Task: estimate the ML-r2SCAN+rVV10 result for Ta3V2Sn5Bi5O30 in Pnma (temperature: 300).
Answer: mean κ_lat at room temperature with no phonon–isotope scattering (r2SCAN phonon BTE) 1.5 W/(m·K)

Task: estimate the ML-DFT-r2SCAN result for Ba2SrAlSF7 in P1 (at 300 K).
Answer: isotopically pure lattice thermal conductivity 1.0 W/(m·K)

Q: What does ML-DFT-r2SCAN give for BaPd(SO3)2 in Pm (at a temperature of 300 K)?
A: The isotopically pure lattice thermal conductivity is 1.5 W/(m·K).

Q: What does ML-DFT-r2SCAN give for K5EuTaP4 in Cc?
A: The mean κ_lat at room temperature with no phonon–isotope scattering (r2SCAN phonon BTE) is 0.8 W/(m·K).